Approximate values from a learned model for real and hypothetical materials:

Crystal & Symmetry & Case & Theory & Remark & Result \\
\hline
Bi$_{2}$Cu$_{5}$O$_{2}$ & Ima2, no. 46 & - & ML-hybrid DFT (HSE06) & - & estimated bandgap 0.00 eV \\
Zn$_{2}$Si$_{3}$W$_{8}$(103) & I4/mmm, no. 139 & - & ML-DFT-PBEsol & - & surface energy σ 2.78 J m⁻² \\
CoTa$_{3}$C(130) & Cmcm, no. 63 & - & an ML model of the study of adsorption in HSE06 (starting from r2SCAN's structures) & - & hydrogen adsorption energy calculated with the HSE06 hybrid functional -1.19 eV \\
SnRh$_{6}$Ba$_{2}$As & R$\bar{3}$, no. 148 & - & ML-DFT (r2SCAN) & - & bulk elastic modulus 105 GPa \\
NbGa3 & Pm-3m & - & ML-DFT (r2SCAN) & - & plasma frequency 5.40 eV \\
strontium selenite & P2$_{1}$/m, no. 11 & oxygen-site chlorine & ML-DD-RSH-CAM & further charges may be stable & donor level (0/+1) above E$_{v}$ 3.83 eV \\
TiRbCsS$_{3}$(131) & C2/m, no. 12 & - & ML-r2SCAN+rVV10 & - & surface energy σ 0.29 J m⁻² \\
orthorhombic BaKLaO₅Si & Ima2, orthorhombic & - & ML-hybrid DFT (HSE06) & - & estimated bandgap 5.42 eV \\
La$_{3}$Ra$_{3}$P$_{4}$ & R$\bar{3}$m, no. 166 & - & ML-r2SCAN+rVV10 & without LO-TO splitting & highest optical phonon frequency at Γ 241 cm-1 \\
Cs2CS3 & C2/c & (001) surface, from the bulk band edges & ML-hybrid DFT (HSE06) & - & E$_{vac}$ − E$_{VBM}$ 4.71 eV \\
Ru(0001)/α-cristobalite-type SiO$_{2}$(001) & - & - & ML-r2SCAN+rVV10 & this method failed a lab check & work of separation 2.26 J m⁻² \\
RuAl(110) (Pm$\bar{3}$m)/BaTiO$_{3}$(010) (Amm2) & - & - & ML-r2SCAN+rVV10 with HSE06 band edges & this method failed a lab check & n-type Schottky barrier height 0.19 eV \\
a-Ga–Ge–Si–Te–Se (5 at.% Ga, 20 at.% Ge, 10 at.% Si, 20 at.% Te and 45 at.% Se) & - & - & ML-r2SCAN+D3 & a learned potential made the glass & ΔE$_{f}$ -0.20 eV/atom \\
amorphous SiO2/HfO2 with an oxide layer of 50% Lu and 50% Th & - & - & ML-DFT (r2SCAN) & a learned potential made the glass; this method failed a lab check; the HfO2 is largely crystalline & threshold voltage shift ΔV$_{th}$ -0.285 V \\
film of ScN on GaN & - & - & ML-r2SCAN with hybrid band edges & a learned potential made the glass; this method failed a lab check & conduction band offset (CBO, ScN relative to GaN) 0.23 eV \\
BaKB$_{3}$O$_{6}$ & P6$_{3}$22, no. 182 & - & ML-DFT (r2SCAN) & - & hole mass 3.16 m₀ \\
amorphous silicon aluminum lanthanum oxide (Al/(Si+Al+La) = 0.09, La/(Si+Al+La) = 0.05) & - & - & an ML model of a learned potential & - & density ρ 2.41 g/cc \\
La5Si3 on ZnO(0001) & - & - & ML-DFT (r2SCAN) & - & interfacial energy -4.13 J m⁻² \\
ZrCr$_{2}$/Ga$_{2}$AsSb(001) interface & - & - & ML-DFT (r2SCAN) & - & interfacial energy -0.04 J m⁻² \\
Au$_{2}$Pb/InGaP$_{2}$(110) interface & - & - & ML-DFT (r2SCAN) & - & interfacial energy 0.42 J m⁻² \\
TiSc$_{2}$O$_{5}$(011) & Cmcm, no. 63 & - & ML-DFT (r2SCAN) & - & surface energy σ 0.94 J m⁻² \\
a-SiTaTiO$_{x}$ (Si:Ta:Ti = 39:35:26) & - & - & ML-r2SCAN+rVV10 & a learned potential made the glass & Young modulus 77 GPa \\
Ru$_{5}$IrNb$_{2}$ & P4/nmm, no. 129 & - & ML-DFT (r2SCAN) & - & elastic shear modulus 160 GPa \\
BaGe$_{2}$NbN$_{5}$(0001) & P$\bar{6}$2c, no. 190 & - & ML-DFT (r2SCAN) & - & r²SCAN adsorption energy of H -0.49 eV \\
Ag & Fm-3m & dilute Ge solute & ML-DFT (r2SCAN) & - & enthalpy of dissolution of the solute from its elemental form 0.46 eV \\
Sr$_{3}$Mg on ZrO$_{2}$ & - & - & ML-DFT (r2SCAN) & a learned potential made the glass & unrelaxed work of separation 3.00 J m⁻² \\
Co$_{7}$AsP$_{3}$(001) & I4/mmm, no. 139 & - & ML-DFT (r2SCAN) & - & surface energy σ 0.78 J m⁻² \\
amorphous hafnium tantalum bismuth oxide (Ta/(Hf+Ta+Bi) = 0.11, Bi/(Hf+Ta+Bi) = 0.02) & - & - & ML-r2SCAN+rVV10 & a learned potential made the glass & Young modulus 144 GPa \\
film of Ge$_{0.9}$Al$_{0.1}$O$_{1.95}$ on Ge & - & - & ML-r2SCAN with hybrid band edges & a learned potential made the glass; this method failed a lab check & conduction band offset (CBO, Ge$_{0.9}$Al$_{0.1}$O$_{1.95}$ relative to Ge) 1.53 eV \\
CdNbF7 & P21/m & - & ML-hybrid DFT (HSE06) & - & estimated bandgap 6.69 eV \\
CuPt$_{2}$Ba(11$\bar{2}$0) & R3m, no. 160 & - & ML-DFT (r2SCAN) & - & surface energy σ 1.11 J m⁻² \\
Ga$_{4}$AgIr(130) & Cmcm, no. 63 & - & ML-DFT (r2SCAN) & - & work function Φ 4.39 eV \\